Estimated by a model fitted to DFT

| Formula | Functional | Remark | Work of separation [J/m²] |
|---|---|---|---|
| V(110) on CoSi2(111) (fluorite structure) | estimated r2SCAN+rVV10 | this method has passed no lab check, and failed one on pairs that react | 4.63 |